Estimated by a model fitted to DFT

{"compound": "P63/mmc Zr2InN(0001) on I41/amd HfSiO4(100)", "method": "ML-r2SCAN+rVV10", "remark": "this method failed a lab check: work of separation", "work of separation (WoS) [J/m^2]": 2.01}
{"compound": "Be (0001)/MoO2 (−101) (tugarinovite type) stack", "method": "ML-r2SCAN+rVV10", "remark": "this method has passed no lab check, and failed one on pairs that react", "interfacial cleavage energy [J/m^2]": 2.79}
{"compound": "cubic ZrRu (100)/cubic HfN (100)", "method": "ML-r2SCAN+rVV10", "work of separation (WoS) [J/m^2]": 5.48}
{"compound": "hexagonal MgTe (10-10)/cubic BaF2 (111)", "method": "ML-r2SCAN+rVV10", "work of separation (WoS) [J/m^2]": 0.76}
{"compound": "I4/mmm MoSi2(001) on Pbca ZnSb(001)", "method": "ML-r2SCAN+rVV10", "remark": "this method failed a lab check: work of separation", "work of separation (WoS) [J/m^2]": 1.3}
{"compound": "I41/amd Sn(100) on I-42d CuPN2(110)", "method": "ML-r2SCAN+rVV10", "remark": "this method failed a lab check: work of separation", "work of separation (WoS) [J/m^2]": 1.18}
{"compound": "Pbcn W2C(111) on P42/mnm IrO2(100)", "method": "ML-r2SCAN+rVV10", "work of separation (WoS) [J/m^2]": 4.38}
{"compound": "CuPd (110)/CaF2 (110) (fluorite type) stack", "method": "ML-r2SCAN+rVV10", "remark": "this method failed a lab check: a work of adhesion's change between two substrates", "interfacial cleavage energy [J/m^2]": 0.69}